ML estimates for real and hypothetical materials (not calculations):

Compound & Symmetry & Functional & Maximum plasma frequency [eV] \\
\hline
Ta4NiIn & P4/mcc & ML-DFT (r2SCAN) & 2.89 \\
Pd$_3$Ir$_4$Mo$_2$ & P-3m1, #164 & ML-DFT (r2SCAN) & 6.47 \\
Sc$_4$ZrRh$_5$ & P4/mmm, #123 & ML-DFT (r2SCAN) & 4.75 \\
Pt$_4$Ag$_5$ & I4/mmm, #139 & ML-DFT (r2SCAN) & 5.98 \\